* FrAs4O6Br (0001) surface (space group #161): ML-RPBE RPBE adsorption energy of N 2.72 eV
* NaGd2Se3 (space group #12): ML-r2SCAN meta-GGA modulus of elasticity in shear 34.0 GPa
* triclinic HfZrO4(001) [baddeleyite (001)] contacted by tetragonal CoGa3(001), fit 2: ML-r²SCAN+rVV10 with HSE06 band edges (remark: this method failed a lab check) barrier height ΦBn 1.29 eV
* C6ON4 (101) surface (space group #14): ML-r²SCAN+rVV10 specific surface energy 0.14 J m⁻²